Surrogate-model predictions

{"compound": "B2 PrMg (100)/cubic TaIr3 (111) interface", "method": "ML-estimated r2SCAN+rVV10", "work of separation [J/m²]": 3.49}
{"compound": "NbB (010)/Ba (110) interface", "method": "ML-estimated r2SCAN+rVV10", "remark": "this method has passed no lab check, and failed one on pairs that react", "work of separation [J/m²]": 1.56}
{"compound": "HfSiO4 (100)/TiAl (101) interface", "method": "ML-estimated r2SCAN+rVV10", "remark": "this method failed a lab check: a work of adhesion's change between two substrates", "work of separation [J/m²]": 1.24}
{"compound": "cubic LaB6 (111)/orthorhombic LaYO3 (110) interface", "method": "ML-estimated r2SCAN+rVV10", "remark": "this method failed a lab check: work of separation", "work of separation [J/m²]": 1.53}
{"compound": "Pm-3n Nb3Au(100) on P21/m TiS3(001)", "method": "ML-estimated r2SCAN+rVV10", "remark": "this method failed a lab check: work of separation", "work of separation [J/m²]": 2.55}
{"compound": "tetragonal TaMoN (001)/orthorhombic YF3 (010) interface", "method": "ML-estimated r2SCAN+rVV10", "remark": "this method failed a lab check: work of separation", "work of separation [J/m²]": 0.58}
{"compound": "tetragonal TiAl3 (001)/cubic LaMg (110) interface", "method": "ML-estimated r2SCAN+rVV10", "work of separation [J/m²]": 2.45}
{"compound": "monoclinic Nb2Se (001)/trigonal BeF2 (10-11) interface", "method": "ML-estimated r2SCAN+rVV10", "remark": "this method failed a lab check: work of separation", "work of separation [J/m²]": 0.61}
{"compound": "P6/mmm BaAg5(0001) on Cmcm Hf3AlN(001)", "method": "ML-estimated r2SCAN+rVV10", "work of separation [J/m²]": 2.34}
{"compound": "B2 TiTc (110)/rock-salt InTe (100) interface", "method": "ML-estimated r2SCAN+rVV10", "work of separation [J/m²]": 2.23}
{"compound": "B2 HoMg (100)/orthorhombic Ir3Si4 (100) interface", "method": "ML-estimated r2SCAN+rVV10", "work of separation [J/m²]": 3.87}
{"compound": "Ti-terminated TiB2 (0001)/Au (001) interface", "method": "ML-estimated r2SCAN+rVV10", "remark": "this method has passed no lab check, and failed one on pairs that react", "work of separation [J/m²]": 4.43}
{"compound": "cubic AgCl (100)/tetragonal SnO2 (100) interface", "method": "ML-estimated r2SCAN+rVV10", "work of separation [J/m²]": 0.58}
{"compound": "Fd-3m C(111) on P63/mmc MoS2(0001)", "method": "ML-estimated r2SCAN+rVV10", "work of separation [J/m²]": 0.99}
{"compound": "tetragonal Ba2Nb5O9 (001)/cubic CsPbF3 (100) interface", "method": "ML-estimated r2SCAN+rVV10", "remark": "this method failed a lab check: work of separation", "work of separation [J/m²]": 1.19}
{"compound": "hexagonal Zr (0001)/cubic Li2Se (110) interface", "method": "ML-estimated r2SCAN+rVV10", "remark": "this method failed a lab check: work of separation", "work of separation [J/m²]": 1.21}
{"compound": "I4/mmm ZrAl3(001) on Pnma NiGe(011)", "method": "ML-estimated r2SCAN+rVV10", "work of separation [J/m²]": 2.5}
{"compound": "P4/mbm V3B2(110) on Fm-3m AgBr(100)", "method": "ML-estimated r2SCAN+rVV10", "remark": "this method failed a lab check: work of separation", "work of separation [J/m²]": 2.42}
{"compound": "bcc Ra (110)/cubic RhSi (110) interface", "method": "ML-estimated r2SCAN+rVV10", "work of separation [J/m²]": 1.83}
{"compound": "cubic Cu3Au (100)/cubic LaRh2 (110) interface", "method": "ML-estimated r2SCAN+rVV10", "work of separation [J/m²]": 3.19}
{"compound": "hexagonal Ti5Si3 (10-10)/cubic La (100) interface", "method": "ML-estimated r2SCAN+rVV10", "work of separation [J/m²]": 2.7}
{"compound": "hexagonal TiB2 (0001)/β-Mo2N (001) interface", "method": "ML-estimated r2SCAN+rVV10", "work of separation [J/m²]": 4.97}
{"compound": "cubic ScPt (110)/hexagonal TaS2 (0001) interface", "method": "ML-estimated r2SCAN+rVV10", "work of separation [J/m²]": 1.97}
{"compound": "Fm-3m Ir(110) on Im-3m K(110)", "method": "ML-estimated r2SCAN+rVV10", "work of separation [J/m²]": 1.52}
{"compound": "cubic LaB6 (111)/cubic Fe (111) interface", "method": "ML-estimated r2SCAN+rVV10", "work of separation [J/m²]": 2.64}
{"compound": "orthorhombic Co2Si (001)/cubic K2SnCl6 (110) interface", "method": "ML-estimated r2SCAN+rVV10", "remark": "this method failed a lab check: work of separation", "work of separation [J/m²]": 0.95}
{"compound": "orthorhombic AlO2H (100)/orthorhombic InVO4 (010) interface", "method": "ML-estimated r2SCAN+rVV10", "work of separation [J/m²]": 0.57}
{"compound": "cubic BP (110)/trirutile MgSb2O6 (100) interface", "method": "ML-estimated r2SCAN+rVV10", "work of separation [J/m²]": 3.51}
{"compound": "Fm-3m KF(100) on C2/m In2Ge2O7(010)", "method": "ML-estimated r2SCAN+rVV10", "work of separation [J/m²]": 0.75}
{"compound": "ZnF2 (110)/Mg (0001) interface", "method": "ML-estimated r2SCAN+rVV10", "remark": "this method failed a lab check: a work of adhesion's change between two substrates", "work of separation [J/m²]": 1.19}
{"compound": "hcp Os (0001)/orthorhombic Ba2ZnSb2 (010) interface", "method": "ML-estimated r2SCAN+rVV10", "remark": "this method failed a lab check: work of separation", "work of separation [J/m²]": 1.83}
{"compound": "tetragonal CuAu (110)/tetragonal YPO4 (100) interface", "method": "ML-estimated r2SCAN+rVV10", "remark": "this method failed a lab check: work of separation", "work of separation [J/m²]": 0.72}